Surrogate-model predictions

At the estimated HSE06 level, a Sr_Hf-Na_i pair in monoclinic hafnium oxide (space group P21/c) shows a binding energy (positive if they attract) (Sr_Hf(+1) + Na_i(+1) → Sr_Hf–Na_i(+2)) of 0.09 eV.